# Neural-network predictions for real and hypothetical materials (not calculations)

Q: What does ML-HSE06 hybrid DFT give for Mg₂O₇V₂ (P1̄, no. 2)?
A: The estimated E_g is 4.3 eV.

Q: What does ML-HSE06 hybrid DFT give for AlO₆SiV (I4̄2d, no. 122)?
A: The estimated E_g is 4.4 eV.